Estimates, from a fitted model

For each compound: ML-estimated band gap [eV]; ML-estimated highest phonon frequency [cm-1]; ML-estimated static permittivity; ML-estimated mean atomic volume [Å³]
P2Pd2.6Mn0.4S8 1.97 680 7.6 22.8
Hg0.08Cd1.92P3Cl 1.90 420 14 22.2
ScTl3SnTe4 0.53 200 43 31.6
Tm0.3Pr0.7RhO3 1.44 650 16 11.91
Ca0.03Co0.97O 2.88 410 15 9.74
Li2EuGe0.6Sn0.4S4 2.37 430 11 21.1
Cd0.3Mn0.7P4 0.53 510 17 17.14
Cs2RbBiCl6 3.34 260 10 35.9
Na4MgSi1.8Ge0.2Se6 2.79 450 10 24.0
K2SrGeS4 3.76 410 9 26.2
H6Pd2C9N9Cl10 2.79 3300 3.9 16.68
Gd1.1Dy0.9Se3 1.46 210 20 25.3
In5Te6 0.36 150 22 31.3
Dy2CoAg3S6 1.47 340 14 20.5
Sr(CuS)2 2.50 290 12 18.63
monoclinic CsNd2CoO6 (No. 14) 1.52 720 15 15.79
SnTe0.94Se0.06 0.22 58 160 31.5
Y3InSe6 1.80 240 15 26.5
KMg2BCl2O3 7.34 1300 4.4 19.87
RbSbO3 (Pbcm) 3.91 780 9 16.44
ClHfN2 2.67 1000 12 16.03
Co1.95Fe0.05O3 1.41 670 15 9.16
In0.9Al0.1As 0.62 320 15 27.3
Pt0.954Co0.046S 1.07 450 14 18.06